Estimates, from a fitted model

# ML-estimated fundamental band gap [electron-volts]; ML-estimated volume per atom [Å³]
KCl0.9Br0.1: 8.0, 31.7
potassium zinc tin selenide K$_{2}$ZnSnSe$_{4}$ [I-4]: 2.3, 27.7
PrGa0.3In2.7S6: 1.5, 22.4
YO$_{9}$Cl$_{3}$: 7.1, 14.68
silver magnesium samarium sulfide AgMg$_{2}$SmS$_{4}$: 2.3, 21.1
K$_{0.9}$Rb$_{0.1}$AuI$_{4}$O$_{12}$: 2.6, 16.25
Tl0.93In0.8Sn0.07Se2: 1.7, 28.3
indium selenide InSe$_{3}$ [P-3c1]: 1.3, 27.0
Tl$_{2}$SiSe$_{2.91}$Te$_{0.09}$ [P-1]: 1.7, 28.7
neodymium yttrium telluride Nd$_{1.95}$Y$_{0.05}$Te$_{3}$: 1.0, 31.6
LiNb3(DyO3)4: 1.9, 12.26
chromium tin oxide CrSn$_{2}$O$_{5}$: 2.3, 12.22
K$_{3}$HS: 3.8, 27.0
Bi6SrO8(SeO4)2: 3.2, 15.54
Cu3NbS3.71Se0.29: 2.5, 20.4
Mg$_{2}$Ge$_{0.06}$Si$_{0.94}$: 0.8, 21.4
holmium arsenide HoAs$_{5}$ [P2$_{1}$/m]: 0.49, 22.5
zinc manganese gallium selenide Zn$_{0.76}$Mn$_{0.24}$Ga$_{2}$Se$_{4}$: 2.4, 24.2
K$_{3}$La(PO$_{4}$)$_{2}$: 7.6, 14.80
Sr2AlTeO3F5: 4.9, 14.30
Mn2MoSeO7: 3.1, 13.89
Ga0.2Sb0.8Se: 0.9, 26.7
LiNaGa2H10N2: 4.7, 10.92
copper gallium indium selenide CuGa$_{0.76}$In$_{0.24}$Se$_{2}$: 1.5, 22.4
LiGaGeS$_{4}$: 3.4, 21.6
chromium cerium sulfide Cr$_{3}$CeS$_{6}$: 0.8, 18.28
yttrium scandium telluride YScTe$_{3}$: 0.56, 30.1
Rb5Ti2Cl13: 2.3, 28.4
Mg0.25Zn0.75F2: 8.4, 11.35
magnesium cadmium sulfide Mg$_{2}$CdS$_{5}$: 2.8, 20.1
sodium erbium tantalum oxide NaErTa$_{2}$O$_{6}$: 2.2, 12.14
indium aluminum nitride In$_{0.03}$Al$_{0.97}$N: 5.7, 10.58